# Learned estimates of DFT results for possibly hypothetical materials (not first-principles results)

an ML model of a learned potential predicts that melt-quenched amorphous S-As-Te (18 at.% As and 16 at.% Te, balance S) has a mass density of 3.24 g/cm3.

an ML model of a learned potential predicts that melt-quenched amorphous S-Sb-Si-Ge (16 at.% Sb, 13 at.% Si and 12 at.% Ge, balance S) has a mass density of 2.88 g/cm3.

an ML model of a learned potential predicts that melt-quenched amorphous titanium silicon scandium oxide (Ti$_{0.5}$Si$_{0.45}$Sc$_{0.05}$O$_{1.975}$) has a mass density of 3.08 g/cm3.

an ML model of a learned potential gives melt-quenched amorphous Se-S-Ga (23 at.% S and 17 at.% Ga, balance Se) a mass density of 3.85 g/cm3.

an ML model of a learned potential predicts that amorphous Al46As40Ti14 oxide has a mass density of 3.37 g/cm3.

an ML model of a learned potential gives melt-quenched amorphous S-Ge-Si (18 at.% Ge and 10 at.% Si, balance S) a mass density of 2.04 g/cm3.

an ML model of a learned potential gives amorphous Ge27Al6Te36Se31 a mass density of 4.75 g/cm3.

an ML model of a learned potential predicts that amorphous Y46Si33Al18Ti3 oxynitride with 30% N has a mass density of 4.09 g/cm3.

an ML model of a learned potential predicts that melt-quenched amorphous Sb-As-Ge-Te-Si (27 at.% As, 15 at.% Ge, 13 at.% Te and 5 at.% Si, balance Sb) has a mass density of 5.46 g/cm3.

an ML model of a learned potential predicts that melt-quenched amorphous Mg$_{30.4}$Y$_{17.1}$O$_{45.7}$N$_{6.8}$ has a mass density of 3.87 g/cm3.

an ML model of a learned potential gives melt-quenched amorphous Se-As-S (30 at.% As and 26 at.% S, balance Se) a mass density of 3.69 g/cm3.

an ML model of a learned potential gives amorphous Al53Sb40Y7 oxide a mass density of 4.01 g/cm3.